Surrogate-model predictions

{"formula": "bulk hexagonal BN", "case": "Li_B-Cr_i pair", "xc": "ML-estimated HSE06", "remark": "shallow levels aren't counted", "0/-1 thermodynamic level below the CBM [eV]": 2.54}
{"formula": "zinc-blende AlAs", "case": "Fe_Al substitution paired with tellurium replacing an arsenic atom", "xc": "ML-estimated HSE06", "binding energy of the neutral pair [eV]": 1.82}
{"formula": "o-HfO2", "sg": "Pca21", "case": "vacant Hf site beside La substituting for Hf", "xc": "ML-HSE06", "binding energy (positive if they attract) (La_Hf(0) + v_Hf(0) → La_Hf–v_Hf(0)) [eV]": 1.28}
{"formula": "TiO2", "sg": "I41/amd", "case": "Ga migration by the interstitial mechanism, anatase, charge +1", "xc": "ML-r2SCAN", "long-range migration barrier [eV]": 0.9}